Surrogate-model predictions

According to estimated r2SCAN+rVV10, a film of cubic Ir(110) on rhombohedral MoS2(0001) (remark: this method failed a lab check: work of separation) has an ideal work of separation (W_sep) of 2.05 J/m².
At the estimated r2SCAN+rVV10 level, a film of cubic LaPt2(110) on tetragonal Nb4O5(100) shows an ideal work of separation (W_sep) of 2.97 J/m².
At the estimated r2SCAN+rVV10 level, a film of cubic VN(100) on cubic Cs(111) shows an ideal work of separation (W_sep) of 0.45 J/m².
According to estimated r2SCAN+rVV10, a film of trigonal TiSe2(0001) on tetragonal Mo2B(101) has an ideal work of separation (W_sep) of 1.89 J/m².
According to estimated r2SCAN+rVV10, a film of cubic Ca2Ta2O7(100) on cubic C(110) has an ideal work of separation (W_sep) of 1.27 J/m².
At the estimated r2SCAN+rVV10 level, a film of hexagonal Pt2Si3(0001) on hexagonal Er(0001) shows an ideal work of separation (W_sep) of 3.67 J/m².
According to estimated r2SCAN+rVV10, a film of orthorhombic Cu2GeTe3(010) on cubic Fe(100) has an ideal work of separation (W_sep) of 1.92 J/m².
According to estimated r2SCAN+rVV10, Cr(110) on O-ended PtCoO2(0001) (delafossite structure) (remark: this method has passed no lab check, and failed one on pairs that react) has a separation work of 4.62 J/m².
According to estimated r2SCAN+rVV10, Al3Sc(111) on WSi2(110) (molybdenum disilicide structure) (remark: this method has passed no lab check, and failed one on pairs that react) has a separation work of 2.96 J/m².
At the estimated r2SCAN+rVV10 level, a film of cubic Al(100) on orthorhombic BaCu2Se2(001) (remark: this method failed a lab check: work of separation) shows an ideal work of separation (W_sep) of 1.74 J/m².
According to estimated r2SCAN+rVV10, I4/m Zr5Te4(110) on Pm-3m NdCd(100) has an ideal work of separation (W_sep) of 1.62 J/m².
According to estimated r2SCAN+rVV10, La(001) on NbB(111) (CrB structure) (remark: this method has passed no lab check, and failed one on pairs that react) has a separation work of 2.9 J/m².
At the estimated r2SCAN+rVV10 level, a film of rhombohedral RbNdS2(10-11) on tetragonal Bi2O2Se(103) shows an ideal work of separation (W_sep) of 0.68 J/m².
According to estimated r2SCAN+rVV10, a film of orthorhombic ScGe2(010) on cubic Au(111) has an ideal work of separation (W_sep) of 2.5 J/m².
According to estimated r2SCAN+rVV10, a film of cubic VIr3(100) on cubic VTc(111) has an ideal work of separation (W_sep) of 5.4 J/m².
According to estimated r2SCAN+rVV10, a film of cubic ZrW2(110) on cubic CdTe(110) (remark: this method failed a lab check: work of separation) has an ideal work of separation (W_sep) of 2.19 J/m².
At the estimated r2SCAN+rVV10 level, Tl(0001)/BeAl2O4(101) (remark: this method failed a lab check: a work of adhesion's change between two substrates) shows a separation work of 0.64 J/m².
According to estimated r2SCAN+rVV10, Fm-3m Li2O(111) on P21/c SrBiO3(011) has an ideal work of separation (W_sep) of 0.7 J/m².
At the estimated r2SCAN+rVV10 level, a film of orthorhombic YGe3(001) on cubic Mo(110) shows an ideal work of separation (W_sep) of 3.43 J/m².
At the estimated r2SCAN+rVV10 level, a film of trigonal SrMg2Bi2(10-11) on orthorhombic LaGaO3(100) shows an ideal work of separation (W_sep) of 1.27 J/m².
At the estimated r2SCAN+rVV10 level, a film of monoclinic Ta2O5(100) on orthorhombic BiVO4(010) shows an ideal work of separation (W_sep) of 1.47 J/m².
According to estimated r2SCAN+rVV10, Cu3Au(111)/HfSi2(101) (remark: this method has passed no lab check, and failed one on pairs that react) has a separation work of 2.67 J/m².
According to estimated r2SCAN+rVV10, a film of cubic PdSb2(111) on trigonal CaMg2N2(0001) (remark: this method failed a lab check: work of separation) has an ideal work of separation (W_sep) of 1.2 J/m².
According to estimated r2SCAN+rVV10, P4/mbm Mo3B2(100) on P42/mnm FeGa3(001) (remark: this method failed a lab check: work of separation) has an ideal work of separation (W_sep) of 4.26 J/m².